## CuGa (No. 10)
ML-DFT (r2SCAN) results
plasma frequency: 7.3 eV

## amorphous Ti53B47 oxynitride with 40% N
ML-DFT (r2SCAN) results
remark: a learned potential made the glass
static dielectric constant: 18

## K₃YGa₃AgTe₈ (No. 164)
ML-r²SCAN+rVV10 results
shear modulus: 14 GPa

## Cu₃In(BO₃)₂ (No. 191)
ML-r²SCAN+U and HSE06 results
electronic permittivity: 3.8